Machine-learning estimates, not calculations

When a Zr3Si(100) (P4_2/n)/Mg(0001) (P6_3/mmc) junction is calculated with estimated r2SCAN+rVV10, the work of separation is 2.06 J/m².
When the Ta(110)–Ni2Si(210) interface is calculated with estimated r2SCAN+rVV10 (remark: this method has passed no lab check, and failed one on pairs that react), the work of separation is 4.76 J/m².
When an AuSn4(001) (Ccce)/CaI2(0001) (P-3m1) junction is calculated with estimated r2SCAN+rVV10 (remark: this method failed a lab check: work of separation), the work of separation is 0.2 J/m².
We ran estimated r2SCAN+rVV10 on the Mg(0001)–YVO4(110) interface (remark: this method failed a lab check: a work of adhesion's change between two substrates) and found that its work of separation is 0.83 J/m².
When a Ba2ZnN2(001) (I4/mmm)/PbZrO3(001) (Pbam) junction is calculated with estimated r2SCAN+rVV10, the work of separation is 2.91 J/m².
We ran estimated r2SCAN+rVV10 on a MgPd(100) (Pm-3m)/MoC(10-10) (P-6m2) junction and found that its work of separation is 3.41 J/m².
We ran estimated r2SCAN+rVV10 on Im-3m Cr(110) on Pnnm OsAs2(010) (remark: this method failed a lab check: work of separation) and found that its work of separation is 3.58 J/m².
When a NaLuS2(0001) (R-3m)/BeTe(110) (F-43m) junction is calculated with estimated r2SCAN+rVV10, the work of separation is 0.22 J/m².
We ran estimated r2SCAN+rVV10 on Cmcm HfSi2(021) on Pnnm Zr2Se(100) and found that its work of separation is 2.02 J/m².
We ran estimated r2SCAN+rVV10 on P4/mmm FePt(001) on P-43m Cu3VS4(100) (remark: this method failed a lab check: work of separation) and found that its work of separation is 2.55 J/m².
We ran estimated r2SCAN+rVV10 on a Rb2CaH4(001) (I4/mmm)/Na3As(0001) (P6_3/mmc) junction and found that its work of separation is 0.37 J/m².
When a Mo3Al2C(110) (P4_132)/KI(110) (Fm-3m) junction is calculated with estimated r2SCAN+rVV10 (remark: this method failed a lab check: work of separation), the work of separation is 0.73 J/m².
When a ZnGeAs2(101) (I-42d)/MgF2(110) (P4_2/mnm) junction is calculated with estimated r2SCAN+rVV10, the work of separation is 0.24 J/m².
When an YSi2(001) (I4_1/amd)/SrBi2Ta2O9(100) (Cmc2_1) junction is calculated with estimated r2SCAN+rVV10 (remark: this method failed a lab check: work of separation), the work of separation is 2.17 J/m².
When a Cu(110) (Fm-3m)/GeF2(011) (P2_12_12_1) junction is calculated with estimated r2SCAN+rVV10 (remark: this method failed a lab check: work of separation), the work of separation is 0.86 J/m².
We ran estimated r2SCAN+rVV10 on the Ni(111)–B-terminated MoB2(0001) interface (remark: this method has passed no lab check, and failed one on pairs that react) and found that its work of separation is 4.54 J/m².